Machine-learning estimates, not calculations

Formula & Space group & Case & Method & Migration barrier [eV] \\
\hline
zinc-blende GaSb & - & diffusion of the $\mathrm{W_{Ga}}$-$\mathrm{Va_{Ga}}$ complex, charge state +1 & ML-r2SCAN & 1.81 \\
zinc-blende BN & - & diffusion of the $\mathrm{Ca_{B}}$-$\mathrm{Va_{B}}$ complex, charge state -4 & ML-estimated r2SCAN & 3.48 \\
α-quartz SiO$_2$ & - & interstitial cadmium ($\mathrm{Cd_{i}}$) diffusion, charge state 0 & surrogate HSE06 & 0.14 \\
tetragonal ZrO$_2$ & - & diffusion of the $\mathrm{Se_{O}}$-$\mathrm{Va_{O}}$ complex, charge state -2 & ML-r2SCAN & 3.24 \\
AlAs & F-43m & Si migration by the interstitial mechanism, zinc-blende, charge -2 & ML-predicted HSE06 & 0.99 \\
CoSi2 & Fm-3m & S migration by the vacancy mechanism, fluorite-type, on Co's site, paired with a vacancy of Co & ML-r2SCAN & 2.88 \\
SiC & F-43m & Au migration by the interstitial mechanism, 3C, charge -1 & estimated r2SCAN & 1.76 \\
ZnS & F-43m & Cu migration by the interstitial mechanism, zinc-blende, charge 0 & ML-predicted r2SCAN & 0.41 \\